compound & symmetry & method & formation energy [eV/atom] \\
\hline
La4Ti3Sb8Ir3Rh6 & C2/m, #12 & ML-r2SCAN & -0.94 \\